At the ML-r²SCAN+rVV10 level, IrLa3Sb (Pnma) shows an intraband plasma frequency of 1.7 eV.
At the ML-r²SCAN+rVV10 level, amorphous Sr0.36Hf0.36Ga0.16Al0.12O1.5 (remark: a learned potential made the glass) shows an elastic modulus of 90 GPa.
At the ML-r2SCAN level, CdB9Ru3W6 (P3m1) shows a B0 of 291 GPa.
According to ML-r2SCAN, a single selenium impurity atom in Zr (P6/mmm) has a solution enthalpy referenced to the pure solute element of -1.3 eV.
At the ML-PBE0 level, Sr7Ca2Si12O15C6N20 (P1) shows a ΔEf of -1.8 eV per atom.
According to ML-r²SCAN+U, Mo2BiBa3O9 (C2) (temp. 300 K) has a lattice contribution to thermal conductivity in the isotopically pure limit of 1.7 W/(m K).
According to ML-r2SCAN, Ca2Li3SbO6 (Fddd) has a ΔEf of -2.4 eV per atom.
At the ML-HSE06 with spin-orbit coupling where it matters, over all directions level, TiCuAgSbO6 (P63) shows an electron effective mass m* of 6 m₀.
At the ML-r2SCAN level, the (110) surface of Ti4BC12N7 (P-4n2) shows a workfunction of 4.4 eV.
At the ML-r2SCAN level, H and S on each other's sites in C16H10O2S (P-1) (charge: 0) shows a site-exchange energy for two neighboring atoms of 1.2 eV.
At the ML-r²SCAN+rVV10 with HSE06 band edges level, monolayer WSi2N4 in contact with cobalt(0001) (remark: this method failed a lab check) shows an electron Schottky barrier of 1.0 eV.
At the ML-r2SCAN level, Ba3Y2Cu2PtSe10 (C2/m) shows a mean linear CTE at 300 K of 14 ppm/°C.